Compound  Functional  Remark  Ideal work of separation [J/m²]
Hf2S(10-10) [P6_3/mmc] on CoSi2(111) [Fm-3m]  ML-r2SCAN+rVV10  this method failed a lab check  2.68
F-43m LiZnN(110) on P-3m1 La2O2S(0001)  ML-r2SCAN+rVV10  this method failed a lab check  1.28
Sb2Te3(0001) [R-3m] on CoF2(100) [P4_2/mnm], lattice match 2  ML-r2SCAN+rVV10  this method failed a lab check  0.23
KF(100) [Fm-3m] on Cu2O(110) [Pn-3m]  ML-r2SCAN+rVV10  this method failed a lab check  0.82
Cmcm ZrGe2(010) on P63/mmc MnTe(10-10), fit 2  ML-r2SCAN+rVV10  this method failed a lab check  1.26
Cu3Sn(001) [Pmmn] on HfRu(100) [Pm-3m]  ML-r2SCAN+rVV10  this method failed a lab check  3.46
Ti5Te4(110) [I4/m] on ZnS(100) [F-43m]  ML-r2SCAN+rVV10  this method failed a lab check  0.65
AlInAs2(112) [P-4m2] [zincblende (110)] on TeO2(101) [P4_12_12]  ML-r2SCAN+rVV10  this method failed a lab check  0.83
MgBr2(0001) [P-3m1] on GaP(100) [F-43m]  ML-r2SCAN+rVV10  this method failed a lab check  0.24
Lu2Si2O7(010) [C2/m] on BaTe3(001) [P-42_1m]  ML-r2SCAN+rVV10  this method failed a lab check  0.49
TaP(103) [I4_1md] on La2Zr2O7(110) [Fd-3m]  ML-r2SCAN+rVV10  this method failed a lab check  0.88
RuAl(111) [Pm-3m] on TaGe2(0001) [P6_222]  ML-r2SCAN+rVV10  this method failed a lab check  4.84
Ba3Nb2O8(0001) [R-3m] on YPt3(100) [Pm-3m]  ML-r2SCAN+rVV10  this method failed a lab check  1.35
LaB6(111) [Pm-3m] on PtF4(110) [Fdd2]  ML-r2SCAN+rVV10  this method failed a lab check  3.44
P-6m2 NbN(10-10) on P4/nmm Ta2Se(001)  ML-r2SCAN+rVV10  this method failed a lab check  0.60
Pa-3 ZnSe2(110) on P-4m2 Ga2AsP(112) [zincblende (110)]  ML-r2SCAN+rVV10  this method failed a lab check  0.88
SiO2(10-10) [P3_221] on RbLaSe2(10-14) [R-3m], lattice match 2  ML-r2SCAN+rVV10  this method failed a lab check  1.32
Ag(100) [Fm-3m] on Ba2OTe(001) [P4/nmm]  ML-r2SCAN+rVV10  this method failed a lab check  0.69
YSi(010) [Cmcm] on InSe(0001) [R3m]  ML-r2SCAN+rVV10  this method failed a lab check  1.04
Pm-3m LaCd(111) on R-3m As(0001)  ML-r2SCAN+rVV10  this method failed a lab check  2.07
CdTe(110) [F-43m] on Cu2CdSiTe4(110) [I-42m]  ML-r2SCAN+rVV10  this method failed a lab check  0.50
Sr4P2O(001) [I4/mmm] on Ru2B3(10-10) [P6_3/mmc]  ML-r2SCAN+rVV10  this method failed a lab check  1.84
Mg3P2O8(011) [P2_1/c] on CdTe(110) [F-43m]  ML-r2SCAN+rVV10  this method failed a lab check  0.32
Fm-3m Al(111) on Cmcm ZrTe5(010)  ML-r2SCAN+rVV10  this method failed a lab check  0.43
Mg3Sb2(10-11) [P-3m1] on RuAl(100) [Pm-3m], lattice match 3  ML-r2SCAN+rVV10  this method failed a lab check  3.29
MoO2(100) [P4_2/mnm] on V2GaC(0001) [P6_3/mmc]  ML-r2SCAN+rVV10  this method failed a lab check  3.95
YI3(0001) [R-3] on Zr3Ge(100) [P4_2/n]  ML-r2SCAN+rVV10  this method failed a lab check  1.01
CoPt(001) [P4/mmm] on AlGaN2(100) [Pmc2_1] [wurtzite (11-20)]  ML-r2SCAN+rVV10  this method failed a lab check  2.68
TaN(100) [Fm-3m] on CaHBr(001) [P4/nmm]  ML-r2SCAN+rVV10  this method failed a lab check  0.41
YCu5(10-10) [P6/mmm] on PbS(100) [Fm-3m]  ML-r2SCAN+rVV10  this method failed a lab check  1.70
YOF(0001) [R-3m] on SiO2(01-11) [P3_221], lattice match 2  ML-r2SCAN+rVV10  this method failed a lab check  1.50
Ho(10-10) [P6_3/mmc] on KCl(100) [Fm-3m]  ML-r2SCAN+rVV10  this method failed a lab check  0.39